Task: estimate the ML-r2SCAN result for the (111) surface of Ti3NSe in Cmcm.
Answer: electron work function 3.54 eV

Q: What does ML-r2SCAN give for Ta<sub>7</sub>IrGa<sub>2</sub> in P2/m?
A: The formation energy from the elements is -0.27 eV per atom.

Task: estimate the ML-r2SCAN result for rubidium metavanadate (RbVO<sub>3</sub>) in Pbcm.
Answer: r2SCAN electronic dielectric constant 3.01

Q: What does ML-r2SCAN give for 78Ta2O5-22Nb2O5 glass (mol%) (remark: a learned potential made the glass)?
A: The ε(0) is 20.4.